| Crystal | Symmetry | Case | Method | Remark | Result |
|---|---|---|---|---|---|
| RbLi2TiN3 | P21, monoclinic | (100) slab | ML-r²SCAN+rVV10 | - | VBM depth below vacuum 1.65 eV |
| MoNb2Ir | P42/mmc, tetragonal | - | ML-r²SCAN | - | ΔH_f -0.38 eV/atom |
| LiAgRuO3 | C2/m, monoclinic | - | ML-HSE | without LO-TO splitting | highest optical phonon frequency at Γ 674 1/cm |
| lithium tetrabromopalladate(II) | P4/ncc, tetragonal | (001) slab, from the bulk band edges | ML-r²SCAN | - | VBM depth below vacuum 6.48 eV |